Surrogate-model predictions

crystal  system  method  complex binding energy for Fermi level at the conduction band minimum (energy cost of separating the pair) [eV]
m-hafnium oxide  phosphorus–boron defect pair (P<sub>O</sub>–B<sub>Hf</sub>)  ML-HSE06  0.83